Approximate values: calculated results with some random noise added.

For V_Mo-mediated Ru_Mo diffusion in Mo (molybdenum) (No. 229, bcc), the approximate r2SCAN top of the highest hop in which the guest moves is 1.12 eV.
Evaluating the solute-vacancy binding energy (positive if they attract) for V_Ir-mediated Si_Ir diffusion in Ir (iridium) (No. 225, fcc) with approximate r2SCAN gives about 0.2 eV.
For a system consisting of V_Ti-mediated W_Ti diffusion in Ti (titanium) (No. 194, hcp), the approximate r2SCAN vacancy formation energy is about 1.89 eV.
With exchange and correlation described by approximate r2SCAN, the transition level above valence band (+3/0) for N on O's site next to Ta on Zr's site in monoclinic ZrO2 (P21/c) is 0.6 eV.
The approximate HSE06 number for the transition level below conduction band (+1/0) of a substitutional La impurity at the Hf site in ordered Hf0.5Zr0.5O2 (No. 7, ordered alloy phase) (remark: the host may rearrange around La_Hf(+1)) is 5.04 eV.
Approximate r2SCAN puts the segregation energy (from the interior of In0.25Ga0.75As) for interfacial Sc occupying Ga or In lattice sites in the In0.25Ga0.75As/GaAs(001) heterostructure (1.56×10¹⁴/cm²) at about 0.07 eV.
The approximate HSE06 with spin–orbit coupling number for the segregation energy from the bulk of S for Si in plane 1 (site 2, with 1 Ti and 4 Si as neighbours) at a contact of amorphous Ti0.33Si0.67 on Si, sample 3 is about -2.1 eV.
For 1L-WTeSe/1L-WTe2 (remark: this method failed a lab check: barrier for holes), approximate r2SCAN+rVV10 with HSE06 band edges gives the hole barrier from the lower sheet into the upper as 0.5 eV.
Property: electron barrier; system: the Ru2B3/AlAs (110) interface (remark: this method failed its lab check); approximate r2SCAN with HSE06 band edges value: about 0.36 eV.
Entry for the Hf-Mg pair (Hf_Si–Mg_Si) in beta-trisilicon tetranitride: approximate HSE06 transition level below conduction band (0/-1) = 5.18 eV.
According to approximate r2SCAN+rVV10 with HSE06 band edges, the hole barrier from the lower sheet into the upper for ZrSeS on HfSe2 (remark: this method failed a lab check: barrier for holes) equals -0.17 eV.
Here the transition level below conduction band (+3/+1) for the Ge-S pair (Ge_Si–S_O) in α-quartz silicon(IV) oxide (remark: Ge_Si–S_O(+3) may not be converged; the host may rearrange around Ge_Si–S_O(+3)) is given by approximate HSE06 as 7.25 eV.
